Properties predicted by machine learning for materials that may not exist (not calculations).

Bi in the Cu matrix (T = 900 K) by ML-DFT (r2SCAN) -> grain boundary segregation free energy -1.00 eV
Ca in the Al matrix (T = 400 K) by ML-DFT (r2SCAN) -> grain boundary segregation free energy -1.14 eV